Machine-learning estimates, not calculations

Compound  Symmetry  Case  Theory  Remark  Result
germanium  -  nearest-neighbor pair of substitutional Ti on the Ge sublattice and B at a Ge site  estimated HSE06  -  fixed-charge binding energy for B_Ge(-1) + Ti_Ge(0) → B_Ge–Ti_Ge(-1) 0.1 eV
wurtzite AlN  -  Sr in place of one Al atom next to substitutional Y on the Al sublattice  ML-predicted HSE06  shallow levels aren't counted  depth of the +1/0 level below the CBM 4.82 eV
monoclinic HfO2  P21/c  nearest-neighbour pair of Mg occupying one Hf site and an extra K atom between lattice sites  ML-estimated HSE06  -  binding energy for Mg_Hf(0) + K_i(+1) → Mg_Hf–K_i(+1) 0.74 eV
4H-SiC  P6$_{3}$mc, hexagonal  S replacing Si adjacent to vanadium replacing Si  ML-estimated hybrid DFT (HSE06)  -  binding energy E$_{b}$ for neutral pair from neutral constituents (energy released on pairing) 1.29 eV
α-quartz SiO2  -  N substituting for O paired with Ba occupying one Si site at nearest-neighbour distance  ML-estimated HSE06  -  binding energy (positive if they attract) (Fermi level at the valence band's top) 3.23 eV
TiO2  -  As substituting Ti and migrating via a Ti vacancy, q = -3, anatase  ML-predicted r2SCAN  -  kinetic barrier to long-range diffusion 2.44 eV
rhombohedral LaAlO3  R-3c  nearest-neighbor pair of interstitial nickel and a phosphorus atom occupying a lanthanum site  ML-predicted HSE06  shallow levels aren't counted  ε(+1/0) above the valence band maximum 3.32 eV
wurtzite GaN  -  1NN complex of Y on the Ga sublattice with substitutional Sn on the Ga site  ML-predicted HSE06  -  binding energy for E_F pinned at mid-gap -0.03 eV
zircon, ZrSiO4  -  complex of B at a Zr site and Li on the Si site  surrogate HSE06  -  energy lowering upon pairing, B_Zr(-1) + Li_Si(0) → B_Zr–Li_Si(-1) 1.74 eV
2H-WS2  -  1NN complex of the Si_W substitutional defect with the Zn_W substitutional defect  surrogate HSE06  -  complex binding energy with E_F at mid-gap 0.1 eV
diamond (C)  -  Ge_C-Cl_i complex  ML-predicted HSE06  shallow levels aren't counted  transition level above valence band (0/-1) 4.17 eV
MgO  Fm-3m  C at a site normally held by O paired with Ga substituting for Mg at nearest-neighbour distance  ML-estimated HSE06  -  binding energy of the pair in charge state +3 -0.08 eV
HfZrO4  Pc  La on the Hf sublattice directly beside the S_O substitutional defect, an ordered alloy  surrogate HSE06  -  binding energy (positive if they attract) (La_Hf(-1) + S_O(+4) → La_Hf–S_O(+3)) 1.05 eV
hafnon (HfSiO4)  -  Ge on Hf's site next to La on Hf's site  ML-HSE06  -  binding energy (Fermi level at the valence band's top) 0.1 eV
θ-Al2O3  -  Ti at a site normally held by Al directly beside Ge on the Al sublattice  surrogate HSE06  -  pair binding energy for a Fermi level at the valence band's top -0.52 eV
rutile GeO2  -  vanadium hopping between interstitial positions, q = +1  surrogate DFT (r2SCAN)  -  migration barrier 0.85 eV